Estimates, from a fitted model

Columns: ML-estimated static dielectric constant; ML-estimated electronic dielectric constant; ML-estimated bulk modulus K [GPa]; ML-estimated thermal conductivity κ [W/m·K]
strontium lanthanum bismuth oxide (Sr$_4$LaBi$_3$O$_{10}$): 26.6, 4.57, 61, 1.0
HfSr$_3$Si$_2$O$_9$: 11.7, 3.13, 110, 2.1
BaTe$_2$MoN$_2$O$_{13}$: 11.9, 3.67, 39.2, 1.5
Ce$_2$N$_2$O: 28.7, 8.6, 144, 5.1
potassium rubidium chloride (K$_{0.95}$Rb$_{0.05}$Cl): 4.78, 2.18, 17.9, 4.1
As$_8$La$_3$P$_5$In$_{10}$: 20.3, 12.7, 65, 2.1
strontium yttrium sulfide (SrY$_2$S$_4$): 13.3, 5.4, 68, 2.2
potassium copper bromide (K$_2$CuBr$_4$) (P4/mmm, no. 123): 5.8, 3.38, 14.6, 1.1
Ta$_2$SrRb$_4$Br$_2$O$_{13}$: 15.0, 3.21, 43.0, 0.9
calcium praseodymium tantalum oxide (Ca$_2$PrTaO$_6$): 28.3, 4.13, 141, 2.0
Pr$_2$SiB$_2$O$_8$: 11.1, 3.36, 151, 2.9
Sr$_4$LaB$_3$O$_{10}$: 11.2, 3.03, 86, 1.5
Br$_5$K$_2$Ru: 7.2, 3.96, 14.3, 0.70
hafnium nickel palladium sulfide (Hf$_2$Ni$_6$Pd$_3$S$_{16}$): 15.9, 11.8, 83, 2.5
barium lanthanum niobium sulfide (Ba$_3$LaNb$_3$S$_{12}$): 24.1, 7.2, 45.6, 0.65
lithium dichromate (Li$_2$Cr$_2$O$_7$): 7.5, 3.77, 31.1, 2.5
Nb$_2$O$_{13}$Mo$_4$: 25.0, 7.5, 213, 5.6
BeSi$_2$Al$_2$O$_8$: 5.5, 2.40, 161, 6.4
cesium molybdenum oxide (Cs$_{10}$Mo$_4$O$_{17}$): 7.3, 2.88, 23.7, 1.0
Na$_2$TeCl$_6$: 8.4, 3.34, 16.3, 0.69
Al$_{0.16}$Ca$_{0.9}$Co$_{0.92}$Mn$_{0.1}$O$_6$Si$_{1.92}$: 8.5, 3.00, 122, 3.8
magnesium nickel fluoride (Mg$_{0.7}$Ni$_{0.3}$F$_2$) (P4$_2$/mnm, no. 136): 5.2, 1.94, 103, 7.1
LiBrO2: 6.0, 3.06, 24.2, 2.1
potassium erbium chloride (K$_{10}$Er$_3$Cl$_{19}$): 6.0, 2.47, 17.4, 1.2